Estimated by a model fitted to DFT

4H-SiC (P63mc), nearest-neighbor pair of a sodium interstitial and an arsenic atom occupying a silicon site
functional: ML-HSE06
remark: shallow levels aren't counted
transition level above valence band (+2/0): 2.74 eV

monoclinic ZrO2, Cl at an interstitial site next to a single H interstitial
functional: ML-predicted HSE06
remark: shallow levels aren't counted
depth of the +1/0 level below the CBM: 2.04 eV

B1 MgO, vacancy on the Mg sublattice immediately neighbouring the Hf-on-Mg substitution
functional: ML-estimated HSE06
pair binding energy at total charge -2: 0.45 eV

ZnTe, 0 state of C(i), zinc-blende
functional: surrogate HSE06
activation energy for migration: 0.79 eV